Within ML-r2SCAN+rVV10, cubic ZnFe2O4 (100)/hexagonal Ti2GaC (0001) (remark: this method failed a lab check) is found to have a work of separation of 5.07 J m⁻². amorphous Sb53La47 oxide was studied in ML-r2SCAN (remark: a learned potential made the glass), where its ΔE_form equals -2.60 eV/atom.